Estimated by a model fitted to DFT

* tetragonal PaAs₂ (001)/tetragonal TiAl₃ (001) junction: ML-r2SCAN+rVV10 separation work 2.7 J/m²
* hexagonal Ta₃AlC₂ (0001)/cubic VRh₃ (111) junction: ML-r2SCAN+rVV10 separation work 5.7 J/m²
* C2/m Pt3Si(11-1) on P6/mmm YB2(10-11): ML-r2SCAN+rVV10 separation work 3.5 J/m²
* cubic TbHg (100)/cubic Ra (110) junction: ML-r2SCAN+rVV10 separation work 1.3 J/m²
* orthorhombic MoGe₂ (100)/orthorhombic TaB (111) junction: ML-r2SCAN+rVV10 separation work 3.2 J/m²
* tetragonal CdGeAs₂ (101)/tetragonal InGaAs₂ (100) [zincblende (110)] junction: ML-r2SCAN+rVV10 separation work 0.7 J/m²
* hexagonal Lu (10-10)/orthorhombic TiSi (110) junction: ML-r2SCAN+rVV10 separation work 2.9 J/m²
* tetragonal Pd₄S (100)/orthorhombic NaAlF₄ (010) junction: ML-r2SCAN+rVV10 (remark: this method failed a lab check: work of separation) separation work 0.5 J/m²
* P63/mmc Zr(10-11) on Pm-3m YPd3(111): ML-r2SCAN+rVV10 separation work 3.4 J/m²
* hexagonal Ti₃Al (0001)/hexagonal YB₂ (10-10) junction: ML-r2SCAN+rVV10 separation work 5.1 J/m²
* tetragonal MoSi₂ (001)/tetragonal CuAl₂ (101) junction: ML-r2SCAN+rVV10 separation work 2.5 J/m²
* hexagonal YSi₂ (10-11)/trigonal IrGe₄ (0001) junction: ML-r2SCAN+rVV10 separation work 2 J/m²